Estimated by a model fitted to DFT

FeAl6 (100) on top of TaMoN (001) | ML-predicted r2SCAN+rVV10 | work of separation W_sep: 1.67 J/m2
Y4C5 (010) on top of Nb3Si2 (100) | ML-predicted r2SCAN+rVV10 | work of separation W_sep: 4.81 J/m2
Ta (110) on top of WSi2 (101) | ML-predicted r2SCAN+rVV10 | work of separation W_sep: 4.52 J/m2
Ta4N5 (100) on top of Mo (110) | ML-predicted r2SCAN+rVV10 | work of separation W_sep: 3.7 J/m2